Estimated by a model fitted to DFT

estimated r²SCAN+rVV10 run on cubic TbZn(100)/rhombohedral PtCoO2(01-12) interface finished: work of separation = 3.91 J/m²
estimated r²SCAN+rVV10 run on orthorhombic palladium monosilicide (101)/tetragonal niobium phosphide (001) interface finished: work of separation = 3.71 J/m²
estimated r²SCAN+rVV10 run on cubic lutetium monosulfide (100)/cubic iron monosilicide (100) interface (remark: this method failed a lab check: work of separation) finished: work of separation = 2.53 J/m²
estimated r²SCAN+rVV10 run on orthorhombic chromium tetraboride (100)/cubic silicon(100) interface (remark: this method failed a lab check: work of separation) finished: work of separation = 3.92 J/m²
estimated r²SCAN+rVV10 run on orthorhombic V6Si5(011)/orthorhombic dimolybdenum carbide (101) interface finished: work of separation = 4.63 J/m²
estimated r²SCAN+rVV10 run on cubic zirconium nitride (100)/cubic trichromium silicide (110) interface finished: work of separation = 3.73 J/m²
estimated r²SCAN+rVV10 run on cubic gold(111)/orthorhombic RuGa2(010) interface (remark: this method failed a lab check: work of separation) finished: work of separation = 2.69 J/m²
estimated r²SCAN+rVV10 run on monoclinic tantalum diarsenide (10-1)/hexagonal beryllium oxide (10-10) interface (remark: this method failed a lab check: work of separation) finished: work of separation = 0.42 J/m²
estimated r²SCAN+rVV10 run on trigonal Ni2In3(01-11)/tetragonal Cu2CdGeTe4(001) interface (remark: this method failed a lab check: work of separation) finished: work of separation = 1.02 J/m²
estimated r²SCAN+rVV10 run on monoclinic Cu6Sn5(110)/tetragonal Mn2Au(103) interface finished: work of separation = 2.11 J/m²
estimated r²SCAN+rVV10 run on cubic gallium nitride (100)/cubic indium antimonide (110) interface finished: work of separation = 2.29 J/m²
estimated r²SCAN+rVV10 run on hexagonal copper scandium oxide (10-10)/tetragonal silver indium selenide (103) interface finished: work of separation = 0.78 J/m²